Estimated by a model fitted to DFT

crystal, space group, case, functional, result
alpha-Al2O3, R-3c, Cl occupying one O site with an interstitial Cr atom as its nearest neighbour, ML-predicted HSE06, Fermi-level-dependent binding energy at mid-gap -0.27 eV
InGaZnO4, P2/m, "In at an interstitial site in the first coordination shell of the Ge_Zn substitutional defect, an ordered alloy", ML-predicted HSE06, Fermi-level-dependent binding energy at mid-gap -1.98 eV
"hafnon, HfSiO4", -, Cu on Si's site next to Nb on Si's site, ML-predicted HSE06, energy gain upon Cu_Si(-1) + Nb_Si(+1) → Cu_Si–Nb_Si(0) 0.71 eV
monoclinic HfO2, P21/c, B_Hf-C_O complex, ML-estimated HSE06, charge-neutral pair binding energy 4.86 eV
w-AlN, -, Al vacancy and a single Al vacancy side by side, surrogate HSE06, complex binding energy for total charge -4 -1.03 eV
alpha-GaN, -, La on Ga's site next to Ta on Ga's site, estimated HSE06, binding energy (positive if they attract) (La_Ga(0) + Ta_Ga(+1) → La_Ga–Ta_Ga(+1)) 0.28 eV
2H-WSe2, P63/mmc, Be_W-W_Se pair, ML-predicted HSE06, fixed-charge binding energy for Be_W(-4) + W_Se(0) → Be_W–W_Se(-4) 0.24 eV
3C-SiC, -, substitutional S on the C site adjacent to substitutional P on the Si site, surrogate HSE06, binding energy of the complex formed via P_Si(+1) + S_C(+2) + 2 e⁻ → P_Si–S_C(+1) -0.18 eV
molybdenite (MoS2), P63/mmc, O_i interstitial beside a F atom occupying a S site, ML-HSE06, neutral complex dissociation energy 0.51 eV
zinc-blende GaAs, -, Ta_Ga-As_i pair, ML-predicted HSE06, binding energy (positive if they attract) (between neutral defects) 1.22 eV
hexagonal La2O3, P-3m1, Fe_La-Ni_La complex, ML-HSE06, binding energy of the neutral pair 0.37 eV
β-Ga2O3, -, complex of the Ge_Ga substitutional defect and Ni at an interstitial site at nearest-neighbour separation, estimated HSE06, complex binding energy for total charge +3 -0.87 eV
rutile TiO2, -, F on O's site next to W on Ti's site, ML-predicted HSE06, reaction energy gain for F_O(+1) + W_Ti(+2) → F_O–W_Ti(+3) -0.09 eV
diamond (C), -, interstitial K atom paired with the S_C substitutional defect at nearest-neighbour distance, surrogate HSE06, equilibrium binding energy at mid-gap -0.33 eV
germanium, -, Mg_Ge-Cu_i pair, ML-estimated HSE06, energy gain upon Mg_Ge(-2) + Cu_i(+1) → Mg_Ge–Cu_i(-1) 0.77 eV
fluorite CaF2, -, missing F atom paired with a N atom at an interstitial site, estimated HSE06, fixed-charge binding energy (q = +4) -0.64 eV
cubic BN, -, Cl replacing a N atom paired with a Cu_i interstitial, estimated HSE06, defect-pair binding energy for Cl_N(+2) + Cu_i(+1) → Cl_N–Cu_i(+3) -1.35 eV
tungstenite (WS2), P63/mmc, C on S's site next to interstitial Li, surrogate HSE06, binding energy with pair and constituents neutral 1.88 eV
ZrSiO4, I41/amd, nearest-neighbour configuration of a single B atom replacing Si and W on the Si sublattice, estimated HSE06, binding energy for E_F pinned at mid-gap 0.81 eV
diamond cubic Si, -, F substituting for Si immediately neighbouring one C atom in an interstitial position, ML-estimated HSE06, complex binding energy with E_F at mid-gap 3.3 eV
3C-GaP, -, extra K atom between lattice sites as a nearest neighbour of an extra Li atom between lattice sites, ML-predicted HSE06, binding energy for K_i(+1) + Li_i(+1) → K_i–Li_i(+2) -0.26 eV
β-Si3N4, -, Ca in place of one Si atom paired with a Si atom occupying a N site, ML-predicted HSE06, defect-pair binding energy for Ca_Si(-1) + Si_N(+1) → Ca_Si–Si_N(0) 2.82 eV
alpha-quartz SiO2, P3221, Hf replacing a Si atom next to Y substituting for Si, ML-HSE06, complex binding energy for total charge 0 0.43 eV
zinc-blende GaSb, F-43m, Te_Sb substitutional defect directly beside F at a site normally held by Sb, ML-estimated HSE06, binding energy (positive if they attract) (F_Sb(0) + Te_Sb(+1) → F_Sb–Te_Sb(+1)) 0.46 eV
zinc-blende ZnSe, F-43m, substitutional In on the Zn site next to B at a site normally held by Zn, ML-predicted HSE06, energy released by the reaction B_Zn(+1) + In_Zn(+1) → B_Zn–In_Zn(+2) -0.19 eV
monoclinic ZrO2, P21/c, Sn occupying one Zr site adjacent to substitutional Si on the Zr site, ML-predicted HSE06, energy gain upon Si_Zr(+1) + Sn_Zr(0) → Si_Zr–Sn_Zr(+1) 0.31 eV
bixbyite In2O3, -, substitutional Sr on the In sublattice beside N at an O site, estimated HSE06, binding energy (positive if they attract) (between neutral defects) 1.41 eV
rock-salt MgO, -, Ge on Mg's site next to La on Mg's site, ML-HSE06, association energy for Ge_Mg(-2) + La_Mg(+1) + e⁻ → Ge_Mg–La_Mg(-2) 1.33 eV
alpha-quartz GeO2, P3121, C interstitial beside Y on the Ge site, surrogate HSE06, neutral-state association energy 3.34 eV
HfZrO4, Pc, "W in place of one Hf atom beside Ti at a Hf site, an ordered alloy", ML-estimated HSE06, fixed-charge binding energy (q = -2) -0.01 eV
cubic Y2O3, Ia-3, Cd-on-Y substitution and substitutional Si on the Y site on neighbouring sites, surrogate HSE06, binding energy (positive if they attract) (Cd_Y(+1) + Si_Y(+1) → Cd_Y–Si_Y(+2)) 0.94 eV
tetragonal SrTiO3, I4/mcm, Be interstitial and Nb at a site normally held by Ti side by side, surrogate HSE06, binding energy at E_F = the conduction band's bottom -0.15 eV